Surrogate-model predictions

1. wurtzite ZnO, Re at a Zn site next to a Li atom at an interstitial site: surrogate HSE06 (remark: shallow levels aren't counted) transition level above valence band (+4/+3) 0.71 eV
2. α-Al2O3, La_Al-Li_Al pair: surrogate HSE06 defect-pair binding energy for La_Al(0) + Li_Al(0) → La_Al–Li_Al(0) 1.46 eV
3. rock-salt MgO, O vacancy paired with the O vacancy: ML-estimated HSE06 energy released by the reaction v_O(+2) + v_O(+2) → v_O–v_O(+4) -1.38 eV
4. ZB InP, one F atom in an interstitial position adjacent to an interstitial F atom: ML-estimated HSE06 complex binding energy for total charge 0 1.11 eV
5. monoclinic HfO2 [P21/c], Cu at an interstitial site in the first coordination shell of interstitial H: ML-predicted HSE06 fixed-charge binding energy for Cu_i(-1) + H_i(-1) → Cu_i–H_i(-2) 0.15 eV
6. HfZrO4 [Pc], P on the Zr sublattice directly beside a vacant Zr site, an ordered alloy: estimated HSE06 pair binding energy (P_Zr(+1) + v_Zr(-1) → P_Zr–v_Zr(0)) 1 eV
7. GaSb-I, As_Ga-Fe_Ga complex: ML-HSE06 Fermi-level-dependent binding energy at the valence band's top 0.45 eV
8. bulk 2H-MoS2, Ge on Mo's site next to Nb on Mo's site: ML-predicted HSE06 (remark: shallow levels aren't counted) distance of the -1/-2 level below the conduction band 0.78 eV
9. anatase TiO2 [I41/amd], complex of Sc replacing a Ti atom and a Si atom occupying a Ti site: ML-predicted HSE06 pair binding energy at total charge 0 0.23 eV
10. beta-Ga2O3 [C2/m], one Hf atom in place of a host Ga atom in the first coordination shell of B substituting for Ga: ML-HSE06 binding energy in the neutral charge state 0.19 eV
11. tetragonal SnO, single N atom replacing O next to a single Fe interstitial: ML-estimated HSE06 equilibrium binding energy at the valence band's top 0.94 eV
12. wurtzite GaN, Y substituting for Ga next to a vacancy on the Ga site: ML-HSE06 binding energy of the pair in charge state -2 0.55 eV